Machine-learning estimates for real and hypothetical materials (not simulated directly).

glassy W0.69P0.31O2.287N0.372 by ML-r2SCAN with HSE06's shift (remark: a learned potential made the glass; this method failed a lab check) => estimated optical gap E_opt from Tauc extrapolation 3.63 eV
strontium magnesium oxide (SrMgO2) (#152), (10-10) surface by ML-r²SCAN => surface formation energy 1.26 J m⁻²
FrI2F (P31c) by ML-r²SCAN => mean linear CTE at 300 K 31.3 ×10⁻⁶ K⁻¹
Sc5Cu2 intermetallic (#15), (001) surface by ML-r²SCAN => E_vac − E_F 3.25 eV
Mg3Be4P4S (I-4) by ML-HSEsol => formation energy from the elements -0.69 eV atom⁻¹
Ti6CuBi2 intermetallic (#189) by ML-r²SCAN => plasma energy 1.82 eV
ZrCoBi(110) covered by TmTl(100) by ML-r2SCAN+rVV10 (remark: this method failed a lab check) => ideal work of separation 2.73 J m⁻²
glassy Te0.55Y0.31Ti0.14O1.061N0.523 by ML-HSE (remark: a learned potential made the glass) => estimated E_gap (incl. tail states) 2.85 eV
V3Co (Pm-3n), (100) surface by ML-r²SCAN => surface formation energy 3.16 J m⁻²
La3Zn3Sb3P (#5) by ML-r²SCAN => electron-phonon resistivity at 300 K 92 μΩ·cm
CuAl2 contact on GaN(0001) by ML-r2SCAN with HSE06 band edges (remark: this method failed a lab check) => Schottky barrier to the conduction band 0.42 eV
ZnBeSi2N4 (#7) by ML-HSE => estimated VBM–CBM gap 5.92 eV
WMn (Pm-3m), (221) surface by ML-r²SCAN => surface formation energy 2.82 J m⁻²
Cd3Te2S (#36) by ML-r2SCANh => static k value 9.7
Ba0.5Pb0.5TiO3/K0.5Na0.5Ta0.5Sb0.5O3 on AgNbO3(001) by an ML model of a dielectric-dependent hybrid+SOC (remark: this method failed a lab check) => valence-band offset (first layer minus the second layer) 1.54 eV
Ag2ZnSiSe2S2 (#5), Cr_Zn by ML-HSE (remark: further charges may be stable) => (+1/0) level relative to the valence band maximum 0.29 eV
Sn (Fd-3m), dilute Al solute by ML-r²SCAN => enthalpy of solution from the pure element 0.39 eV
strontium titanium oxide (SrTiO3) (#221), H_i by an ML model of the study of a defect (r2SCAN, against HSE06's band edges) (remark: further charges may be stable) => ΔE_f of the defect at midgap under optimal growth conditions for its formation 0.45 eV
Sr2As2S3O14 (Pnc2) by ML-HSE => estimated VBM–CBM gap 6.16 eV
Ra16Sc7VMo8O48 (I4/mmm) by ML-r2SCAN+U => formation energy from the elements -3.02 eV atom⁻¹
P21/m PbTi3O7(001) on C2/c Nb2O5(111) by ML-r2SCAN+rVV10 with HSE06 band edges => valence-band offset (film minus the substrate) 1.14 eV
Ag3SbS4 (Pmn21), Zr on Sb's site by an ML model of the study of a defect (r2SCAN, against HSE06's band edges) (remark: further charges may be stable) => ΔE_f of the defect at midgap under optimal growth conditions for its formation 0.97 eV
ZnSe1−xTex (x = 0.3125)/Hg0.25Cd0.25Mg0.5S0.4375Se0.5625 heterojunction (substrate: In0.6875Al0.3125P(001)) by ML-HSE06+SOC (remark: this method failed a lab check) => valence-band offset (first layer minus the second layer) 0.82 eV
amorphous Si69Ta31 oxynitride with 21% N by an ML model of a learned potential => density 4.04 g cm⁻³
C7H3Br2N (#12) by ML-r²SCAN => static k value 4.15
LaInO3(100) covered by RuB2(001) by ML-r2SCAN+rVV10 (remark: this method failed a lab check) => ideal work of separation 2.09 J m⁻²
zirconium tin oxide (Zr2SnO6) (#12) by ML-r2SCAN+rVV10 => bulk modulus B_0 193 GPa
ZrAgAl2 intermetallic (#166) by ML-r²SCAN => modulus of elasticity in shear 68 GPa
Mg3AsP (#156) by ML-r²SCAN => conduction-band effective mass 0.35 mₑ
MgScBi2 intermetallic (#129), Vac_Sc^0, Sc-rich limit by ML-r2SCANh => formation enthalpy 1.67 eV
crystalline CuTc on top of HfO2, with 4.5 O/nm² at the interface by ML-r²SCAN (remark: a learned potential made the glass; this method failed a lab check) => Φ_m,eff 4.95 eV
Ba3SiO5(112)/LaFeO3(100) heterojunction by ML-r2SCAN+rVV10 with HSE06 band edges => valence-band offset (film minus the substrate) 0.81 eV